Approximate values from a learned model for materials that may not exist:

crystal & symmetry & method & result \\
\hline
Ba3Ca9Mg3Pt8O & Pmn21 & ML-r²SCAN & absorptive part of the interband relative permittivity at 1.25 eV 25.1 \\
Ca6TeSeO4 & Immm & ML-r2SCAN+rVV10 & predicted minimum direct band gap 2.28 eV \\
BiCaVO5 & Pna21 & ML-r²SCAN & predicted minimum vertical band gap in the presence of SOC 3.24 eV \\
Sc6Rh5Mg & Immm & ML-r²SCAN & solar absorptance α_s (opaque) 41.1 % \\
Zr3Ta3Ti10Ge3N14 & P4/nbm & ML-r²SCAN & absorptive part of the interband relative permittivity at 1.25 eV 22.3 \\
C16Ge8O10V2 & I4122 & ML-r2SCAN+rVV10 shifted to the HSE06 gap & photon energy at which the direct absorption coefficient reaches 1 μm⁻¹ 2.64 eV \\
PdZn13 & C2/m & ML-r²SCAN & ε_1 at 633 nm -21.1 \\
BaPd4In & Cmcm & ML-r²SCAN & absorptive part of the interband relative permittivity at 1 eV 29.6 \\